Output of a DFT surrogate for known or invented materials (not simulated directly):

| compound | functional | remark | result |
|---|---|---|---|
| PbBi2S4(001) on a cubic CdSe(100) substrate, coincidence cell 3 | ML-r²SCAN+rVV10 with HSE06 band edges | - | VBO (PbBi2S4 − CdSe) -0.38 eV |
| Pnma SrSnO3(010) on P63/mmc K3P(0001) | ML-r²SCAN+rVV10 with HSE06 band edges | - | VBO (SrSnO3 − K3P) -2.58 eV |
| CuGaSe2(110) on a LaLuO3(100) substrate | ML-r²SCAN+rVV10 with HSE06 band edges | - | VBO (CuGaSe2 − LaLuO3) 2.31 eV |
| Si(110) on a Dy2O2Te(103) substrate | ML-r²SCAN+rVV10 with HSE06 band edges | 4f levels left out | VBO (Si − Dy2O2Te) 0.69 eV |
| SrN2O6(110) on a GaAs(110) substrate | ML-r²SCAN+rVV10 with HSE06 band edges | - | VBO (SrN2O6 − GaAs) -4.70 eV |
| NaAlF4(010) on a Mg2Ge(111) substrate | ML-r²SCAN+rVV10 with HSE06 band edges | - | VBO (NaAlF4 − Mg2Ge) -7.25 eV |
| PbS(100) on a CuGaSe2(101) substrate, coincidence cell 2 | ML-r²SCAN+rVV10 with HSE06 band edges | - | VBO (PbS − CuGaSe2) 0.31 eV |
| Cu3VS4(100) on a La2Zr2O7(110) substrate | ML-r²SCAN+rVV10 with HSE06 band edges | - | VBO (Cu3VS4 − La2Zr2O7) 1.95 eV |
| Ba2CaWO6(112) on a SrNiF6(10-10) substrate | ML-r²SCAN+rVV10 with HSE06 band edges | - | VBO (Ba2CaWO6 − SrNiF6) 2.47 eV |
| BaTe(100) on a Sc2Se3(001) substrate | ML-r²SCAN+rVV10 with HSE06 band edges | - | VBO (BaTe − Sc2Se3) 0.07 eV |
| BaAu2O4(112) on a ScPtSb(110) substrate | ML-r²SCAN+rVV10 with HSE06 band edges | - | VBO (BaAu2O4 − ScPtSb) -2.03 eV |
| R-3m AgScO2(0001) on F-43m CdS(110) | ML-r²SCAN+rVV10 with HSE06 band edges | - | VBO (AgScO2 − CdS) 0.39 eV |
| MgF2(100) on a Sb2Se3(101) substrate | ML-r²SCAN+rVV10 with HSE06 band edges | - | VBO (MgF2 − Sb2Se3) -5.31 eV |
| P-1 HfZrO4(110) [baddeleyite (110)] on P63/mmc WS2(0001) | ML-r²SCAN+rVV10 with HSE06 band edges | - | VBO (HfZrO4 − WS2) -1.29 eV |
| Fm-3m PbF2(110) on I-42d SiO2(110) | ML-r²SCAN+rVV10 with HSE06 band edges | - | VBO (PbF2 − SiO2) 1.48 eV |
| SrSi6N8(100) on a SrCeN2(10-14) substrate | ML-r²SCAN+rVV10 with HSE06 band edges | - | VBO (SrSi6N8 − SrCeN2) -0.60 eV |
| Ca3WO6(10-1) on a trigonal SiO2(10-10) substrate | ML-r²SCAN+rVV10 with HSE06 band edges | - | VBO (Ca3WO6 − SiO2) 1.26 eV |
| BeS(110) on a CdTe(100) substrate, coincidence cell 2 | ML-r²SCAN+rVV10 with HSE06 band edges | - | VBO (BeS − CdTe) -1.88 eV |
| Pnma SrTa2O6(100) on Pnma SrCaSn(001) | ML-r²SCAN+rVV10 with HSE06 band edges | - | VBO (SrTa2O6 − SrCaSn) -4.91 eV |
| InAs(110) on a BaSrTi2O6(110) [perovskite (100)] substrate | ML-r²SCAN+rVV10 with HSE06 band edges | - | VBO (InAs − BaSrTi2O6) 2.48 eV |
| Pnnm OsAs2(010) on I-42d ZnGeAs2(100) | ML-r²SCAN+rVV10 with HSE06 band edges | - | VBO (OsAs2 − ZnGeAs2) -0.69 eV |
| ZnP2(001) on a MoSe2(0001) substrate | ML-r²SCAN+rVV10 with HSE06 band edges | - | VBO (ZnP2 − MoSe2) 0.13 eV |
| KNdS2(0001) on a CaS(100) substrate | ML-r²SCAN+rVV10 with HSE06 band edges | 4f levels left out | VBO (KNdS2 − CaS) 2.43 eV |
| Pmn21 Ag3PSe4(110) on F-43m BeSe(110), fit 2 | ML-r²SCAN+rVV10 with HSE06 band edges | - | VBO (Ag3PSe4 − BeSe) 0.52 eV |
| SrIn2O4(100) on a MgF2(110) substrate | ML-r²SCAN+rVV10 with HSE06 band edges | - | VBO (SrIn2O4 − MgF2) 3.50 eV |
| Ge2Sb2Te5(0001) on a Na2Se(110) substrate | ML-r²SCAN+rVV10 with HSE06 band edges | - | VBO (Ge2Sb2Te5 − Na2Se) 0.96 eV |
| Ca2Si(100) on an YPO4(100) substrate | ML-r²SCAN+rVV10 with HSE06 band edges | - | VBO (Ca2Si − YPO4) 5.66 eV |
| GaP(110) on a Sc2O3(110) substrate | ML-r²SCAN+rVV10 with HSE06 band edges | - | VBO (GaP − Sc2O3) 2.92 eV |
| Sr2In2O5(100) on a RaF2(110) substrate | ML-r²SCAN+rVV10 with HSE06 band edges | - | VBO (Sr2In2O5 − RaF2) 4.08 eV |
| Na2O(111) on a CuGaSe2(101) substrate | ML-r²SCAN+rVV10 with HSE06 band edges | - | VBO (Na2O − CuGaSe2) -0.39 eV |
| SrF2(111) on an InAs(111)A substrate, coincidence cell 3 | ML-r²SCAN+rVV10 with HSE06 band edges | - | VBO (SrF2 − InAs) -5.80 eV |
| Cu3TaS4(100) on an InN(11-20) substrate | ML-r²SCAN+rVV10 with HSE06 band edges | - | VBO (Cu3TaS4 − InN) -0.35 eV |